ML-r2SCAN meta-GGA predicts that neptunium vanadium sulfide (NpVS₂) [P6₃/mmc, #194] (remark: without LO-TO splitting) has a maximum zone-center phonon frequency (no LO-TO splitting) of 339 cm^-1.
ML-r2SCAN with HSE06 band edges predicts that Ti₃Ga/AlN(101̄0) (remark: this method failed a lab check) has a Schottky barrier height for electrons of 2.28 eV.
ML-r2SCAN with HSE06's shift gives a-Ge₀.₂₆Sb₀.₂₅S₀.₄₉ (remark: a learned potential made the glass; this method failed a lab check) a predicted Tauc bandgap Eg of 0.97 eV.
ML-HSE06 hybrid DFT predicts that iron protactinium technetium oxide (FePaTcO₆) [P3̄1c, #163] has a predicted bandgap of 2.30 eV.
ML-r2SCAN meta-GGA gives intermetallic Hf₄Mg₄PtAu₃ [Pnma, #62] a predicted bandgap of 0.00 eV.
ML-r2SCAN meta-GGA predicts that barium zinc oxide (BaZn₂O₃) [P3̄m1, #164] has an optical dielectric constant calculated with r2SCAN of 4.48.
ML-r2SCAN meta-GGA gives a dilute La solute in Fe [I-43m] a solution energy relative to the elemental solute of 3.47 eV.
ML-r2SCAN+rVV10 gives Sn(100) on top of rock salt-type ZrN(110) (remark: this method failed a lab check) a work of separation W_sep of 2.12 J m-2.